Fm-3m MnS(100) on Fm-3m Pt(110)
functional: ML-r²SCAN+rVV10
remark: this method failed a lab check
W_sep: 2.5 J/m^2

NbSe2 (0001) deposited on MgO (100)
functional: ML-r²SCAN+rVV10
remark: this method failed a lab check
W_sep: 0.5 J/m^2

cubic C (111) deposited on monoclinic BiVO4 (11-1), fit 2
functional: ML-r²SCAN+rVV10
remark: this method failed a lab check
W_sep: 1.8 J/m^2

SiGe (110) deposited on Sr2PdO3 (001), fit 2
functional: ML-r²SCAN+rVV10
remark: this method failed a lab check
W_sep: 0.8 J/m^2